Estimates, from a fitted model

Columns: ML-estimated workfunction [eV]; ML-estimated volume per atom [Å³]; ML-estimated thermal conductivity λ [W/(cm K)]
PbIBr = 4.96 34 0.00491
Ba2V4Sn2Bi9 = 3.88 28 0.0327
Ag0.53Ge0.47 = 4.44 18.3 0.252
La0.6Sr0.4Co6 = 3.39 14.2 0.149
K2AgSnTe4 = 4.69 34 0.00447
PtIrO3 = 5.55 11.2 0.155
HgSbTeSe2 = 5.21 29 0.00445
La0.5Sr0.5B6 = 2.63 10.1 0.402
Li8N2O = 3.41 9.8 0.0424
In7Se8 (C2/m, No. 12) = 4.45 26 0.0112
CoAu = 4.85 14.1 0.451
La1.9808Nd0.1043S3 = 4.03 25 0.0138
Ba2AgTe2F7 = 4.83 19.9 0.0075
Na3Al4Fe10 = 3.21 15.0 0.122
Fe0.9Ru0.1P4 = 5.21 14.3 0.123